Predictions of a model fitted to DFT for known or invented materials (not calculations)

Formula & Symmetry & System & Theory & Remark & Result \\
\hline
FrCeBe4Si2S10 & R-3m & - & ML-r²SCAN+rVV10 & - & effective mass of electrons 9 m0 \\
amorphous 70.1HfO₂·29.9P₂O₅ & - & - & ML-r²SCAN+rVV10 & a learned potential made the glass & energy of formation -3.1 eV per atom \\
Fe₅Te₈ & C2/m & (111̄) slab & ML-RPBE & - & E_ads(N) from RPBE 1.6 eV \\
Mn3FeGe3 & C2/m & - & ML-r2SCAN & - & plasma energy ħω_p 2.8 eV \\
CaAgGa₂Al₂ & P3̄m1 & (101̄2) slab & ML-r2SCAN & - & vacuum work function 3.9 eV \\
Na₅Au(CN)₄ & R3m & - & ML-HSE06 & - & estimated band gap 3.3 eV \\
Ca₃Y₆BeCd₂O₁₅ & Pm & - & ML-r2SCAN & - & static dielectric constant κ 17 \\
BaZn₂WN₄ & P3₁21 & - & ML-r2SCAN & - & optical dielectric constant calculated with r2SCAN 6.2 \\
KMn₅Br₁₂ & C2/m & - & ML-HSE06 & - & estimated band gap 0.0 eV \\
1L-arsenene/VTe₂ & - & - & ML-r²SCAN+rVV10 & - & rigid work of separation 0.3 J m-2 \\
HfMn2Pt9 & P4/mmm & (110) surface & ML-r2SCAN & - & γ_surf 2.2 J m-2 \\
interface of InP with InAlAs (In fraction 0.25) (substrate: GaP(001)) & - & - & ML-HSE06+SOC & this method failed a lab check & VBO (InP relative to In₀.₂₅Al₀.₇₅As) 0.0 eV \\
amorphous Sc58Ta29Hf13 oxide & - & - & ML-r²SCAN+rVV10 & a learned potential made the glass & mass density (ρ) 6.2 g/cm³ \\
Fe & Fm3̄m & dilute-limit Si incorporation & ML-r2SCAN & - & enthalpy of dissolution of the solute from its elemental form -1.0 eV \\
GaSb/Al0.75Ga0.25As on GaAs(001) & - & - & ML-HSE06+SOC & this method failed a lab check & VBO (GaSb relative to Al₀.₇₅Ga₀.₂₅As) 1.6 eV \\
Zr6Ta6Mo5Au2O5 & P4/mmm & - & ML-r2SCAN & - & estimated band gap 0.0 eV \\
RuIrPdPt & P4mm & - & ML-HSE06 & - & estimated band gap 0.0 eV \\
CsLiAg2Cl4 & P-3m1 & - & ML-r²SCAN+rVV10 & - & effective mass of electrons 0.5 m0 \\
1L-α-In₂Se₃ (octahedral In down)/Au (110) & - & - & ML-r²SCAN+rVV10 & - & rigid work of separation 0.9 J m-2 \\
Sc₆MnAl₂ & P6̄2m & (202̄1) slab & ML-r2SCAN & - & vacuum work function 3.5 eV \\
monolayer h-BN on Ti(11-20) & - & - & ML-r²SCAN+rVV10 & - & rigid work of separation 1.4 J m-2 \\
FeTiN₂ & R3̄m & (101̄7) slab & ML-r2SCAN & - & vacuum work function 3.7 eV \\
Ba11NpCoCu6O21 & Fm-3m & - & ML-r²SCAN+U & - & ΔEf -2.3 eV per atom \\
Zn₆Se₅Te & C2/m & - & ML-r2SCAN & - & hole eff. mass 0.5 m0 \\
1L-PdSe₂/Ru (101̄1) & - & - & ML-r²SCAN+rVV10 with HSE06 band edges & this method failed a lab check & n-SBH 1.1 eV \\
Tl₁₆V₃WBr₂₈ & C2/m & - & ML-r²SCAN+U+rVV10 & - & hole eff. mass 6 m0 \\
Zr₃TaMo₂P₂N₄ & Amm2 & - & ML-r2SCAN & - & shear modulus G 134 GPa \\
amorphous 84SiO₂·10.5Ga₂O₃·5.5ZrO₂ & - & - & ML-r²SCAN+rVV10 & a learned potential made the glass & mass density (ρ) 2.7 g/cm³ \\
Sr₂Ca₂Nb₂O₉ & P1̄ & - & ML-r2SCAN & without LO-TO splitting & top zone-centre optical mode 820 1/cm \\
a-As₁₉Se₆₃S₁₈ & - & - & ML-r2SCAN & a learned potential made the glass & static k value 9 \\
La₈Sc₉Co₃Sn₄RuRh₃ & P4/mmm & - & ML-r2SCAN & - & ΔEf -0.6 eV per atom \\
1L-MoSSe (S side down)/NbS₂ & - & - & ML-r²SCAN+rVV10 & - & rigid work of separation 0.3 J m-2 \\